Surrogate-model predictions

At the ML-estimated HSE06 level, the I_{O}–O_{i} pair in monoclinic hafnia [P2_1/c] (remark: shallow levels aren't counted) shows a transition level (7+/5+) above Ev of 0.29 eV.